Surrogate-model predictions

{"formula": "NiPS3(001)/trigonal GeO2(10-10) junction", "xc": "estimated r2SCAN+rVV10", "interfacial work of separation [J/m²]": 0.3}
{"formula": "PtCoO2(0001)/hexagonal MoTe2(0001) junction", "xc": "estimated r2SCAN+rVV10", "remark": "this method failed a lab check: work of separation", "interfacial work of separation [J/m²]": 2.3}
{"formula": "Ti3SiC2(0001)/CoSi2(110) junction", "xc": "estimated r2SCAN+rVV10", "interfacial work of separation [J/m²]": 4.8}
{"formula": "Nb5N6(0001)/Zr3Al3C5(0001) junction", "xc": "estimated r2SCAN+rVV10", "interfacial work of separation [J/m²]": 2.4}
{"formula": "SrHg(110)/ilmenite-type CaSnO3(10-14) junction", "xc": "estimated r2SCAN+rVV10", "remark": "this method failed a lab check: work of separation", "interfacial work of separation [J/m²]": 1.7}
{"formula": "I4/mcm Ir3Si(001) on Pm-3m TbZn(100)", "xc": "estimated r2SCAN+rVV10", "interfacial work of separation [J/m²]": 5}
{"formula": "I4/mcm Hf2Si(001) on Pm-3m NbRh3(111)", "xc": "estimated r2SCAN+rVV10", "interfacial work of separation [J/m²]": 4.9}
{"formula": "PdHg(101)/Y2BiO2(103) junction", "xc": "estimated r2SCAN+rVV10", "interfacial work of separation [J/m²]": 1.2}